Machine-learning estimates for real and hypothetical materials (not first-principles results):

an ML model of the study of adsorption in HSE06+D4 (starting from r2SCAN's structures) run on (10-10) trigonal Ni9Dy2O4 surface (P-3c1) finished: ΔE_H* (HSE06+D4) = -1.0 eV
ML-RPBE run on (110) orthorhombic V2SnBiSbO11 surface (Pbcn) finished: RPBE adsorption energy of OH = 1.7 eV
ML-RPBE run on (021) triclinic Sr3VSb3 surface (P-1) finished: ΔE_H (RPBE) = 0.0 eV
an ML model of the study of adsorption in HSE06+D4 (starting from r2SCAN+rVV10's structures) run on (100) tetragonal Al4Ga3Pt26 surface (P4/mbm) finished: ΔE_O* (HSE06+D4) = 0.6 eV